Machine-learning estimates, not calculations

[ML-predicted HSE] monoclinic HfO2 (space group P21/c), C on Hf's site next to interstitial Cu (remark: shallow levels aren't counted): transition level (1-/1+) above Ev = 3.66 eV
[surrogate HSE] β-SiC, Fe_{i}–P_{Si} (remark: shallow levels aren't counted): double donor level (1+/2+) above Ev = 1.43 eV